Formula & Space group & Case & Functional & Remark & Result \\
\hline
monolayer PdSe2 on 1T-TaS2 & - & - & ML-r²SCAN+rVV10 with HSE06 band edges & this method failed a lab check & electron Schottky barrier 1.43 eV \\
AcPd2O4 & I41/a & neutral vacant oxygen site, O-rich & ML-r2SCAN & - & formation enthalpy 2.39 eV \\
InxGa1−xP (x = 0.9375)/InxAl1−xAs (x = 0.4375) on a (001) In0.125Ga0.875As substrate & - & - & ML-HSE06 + spin-orbit coupling & this method failed a lab check & valence band lineup (In0.9375Ga0.0625P measured from In0.4375Al0.5625As) -0.16 eV \\
TaN(10-10) [P-62m] grown on NbRu(101) & - & - & ML-r²SCAN+rVV10 & this method failed a lab check & work of separation 4.59 J/m2 \\
amorphous Si54Ga27Sc13La6 oxide & - & - & ML-HSE06 & a learned potential made the glass & predicted electronic gap counting tail states 5.45 eV \\
TiRu6Ga5 & R-3 & (0001) surface & ML-r2SCAN & - & WF 4.73 eV \\
BaCO3(001)/Si(111) heterojunction & - & - & ML-r²SCAN+rVV10 with HSE06 band edges & - & valence band lineup (BaCO3 measured from Si) -2.19 eV \\
YBeH5 & Imm2 & - & ML-HSE06 & - & predicted band gap 1.51 eV \\
LiPbCl3 & Cmcm & - & ML-r²SCAN+rVV10 & - & shear modulus 15.5 GPa \\
amorphous Si78Ta22 oxynitride with 19% N & - & - & ML-r2SCAN & a learned potential made the glass & predicted electronic gap counting tail states 2.64 eV \\
Re(0001) on SnO2(101) (rutile structure) & - & - & ML-r²SCAN+rVV10 with HSE06 band edges & - & electron Schottky barrier -0.03 eV \\
LiAg(NO2)2 & Fdd2 & - & ML-r2SCAN & - & ε_inf 3.08 \\
Sn2OIF & P21/c & (001) face & ML-r2SCAN & - & surface energy γ 0.07 J/m2 \\
Y2CoRh & Amm2 & - & ML-r2SCAN & - & predicted band gap 0.00 eV \\
Cu(111) on SrHfO3(001) (orthorhombic perovskite structure) & - & - & ML-r²SCAN+rVV10 with HSE06 band edges & - & electron Schottky barrier 2.14 eV \\
Si0.6875Ge0.28125Sn0.03125/Si1−xGex (x = 0.3125) on a (001) Si substrate & - & - & ML-HSE06 + spin-orbit coupling & this method failed a lab check & conduction band lineup (Si0.6875Ge0.3125 measured from Si0.6875Ge0.28125Sn0.03125) 0.02 eV \\
amorphous Al68Si32 oxynitride with 28% N & - & - & ML-r2SCAN & a learned potential made the glass & energy of formation (E_form) -2.46 eV/atom \\
amorphous Fe61Sc28La11 oxide & - & - & ML-r²SCAN+rVV10 & a learned potential made the glass & mass density 4.98 g/cm³ \\
Ba6Ca3Al2Mo9N22 & P21/m & calcium diffusion via vacancies, ion charge: 2, path: the easiest & ML-HSE06 on a learned potential's paths & - & Em 2.17 eV \\
BaGdAg2O4 & P4/mmm & (103) surface & ML-r2SCAN & - & surface energy γ 0.69 J/m2 \\
Ba2MnS3 & Pnma & - & ML-r2SCAN & - & K0 45.9 GPa \\
Al2Cu3AgGa4 & P-4m2 & - & ML-r2SCAN & - & K0 102 GPa \\
ordered Sn0.1Ge0.4Si0.5 & I-4 & temperature: 300 & ML-r2SCAN & - & Tr(κL)/3 of the isotopically pure material at room temperature (BTE, r2SCAN functional) 54 W/m·K \\
amorphous SiO2/HfO2 stack with an oxide layer whose cations are 75% cerium and 25% tin & - & - & ML-r2SCAN & a learned potential made the glass; this method failed a lab check; the HfO2 is largely crystalline & threshold-voltage change (ΔVTH) -0.416 V \\
Ba2TeSe & Cm & Te on Ba's site & ML-r²SCAN+rVV10 with HSE06 band edges & further charges may be stable & acceptor ionization energy (0/1-) 1.55 eV \\
a-Si0.48Al0.32Bi0.14Ca0.06O0.717N0.662 & - & - & ML-r²SCAN+rVV10 & a learned potential made the glass & formation energy relative to the pure elements -1.99 eV/atom \\
3C-SiC(110)/Be4B interface & - & - & ML-r2SCAN & - & interface energy per unit area 2.39 J/m2 \\
interface between Zn(0001) and X1 oxyorthosilicate-type La2SiO5(100) & - & - & ML-r²SCAN+rVV10 & this method failed a lab check & work of separation 0.84 J/m2 \\
Ag2HgGeSe2S2 & C2 & Li on Hg's site & ML-HSE06 & further charges may be stable & acceptor ionization energy (0/1-) 0.05 eV \\
Mg2Ti5 & Cmmm & (010) surface & ML-r2SCAN & - & WF 3.68 eV \\
ML Bi2Te3 in contact with Pt(110) & - & - & ML-r²SCAN+rVV10 with HSE06 band edges & this method failed a lab check & electron Schottky barrier -0.45 eV \\
Mo3O4(PO4)3 & Pc & - & ML-HSE06 & - & predicted band gap 1.44 eV \\